formula & theory & interfacial energy per unit area (γ$_{int}$) [J/m^2] \\
\hline
RhO2 on GaAs(001) & ML-r²SCAN & -2.37 \\
Hf$_3$Ge$_2$/Si(001), with Sr segregated at the interface & ML-r²SCAN & 0.66 \\
PtCoO$_2$/Si(001), with Sb segregated at the interface & ML-r²SCAN & -3.83 \\
La/c-BN(001) & ML-r²SCAN & 1.87 \\
ZrIr$_3$/N-terminated diamond(001) & ML-r²SCAN & 3.32 \\
Pt3Pb on Ge(001) & ML-r²SCAN & -1.00 \\
W$_2$B/Si(111), with Ti segregated at the interface & ML-r²SCAN & 1.08 \\
TaV$_2$/Ga$_2$AsP(001) & ML-r²SCAN & 0.09 \\